compound; space group; functional; effective mass of electrons [m0]
CsK3Co2F8; R3m; ML-r2SCAN+U; 12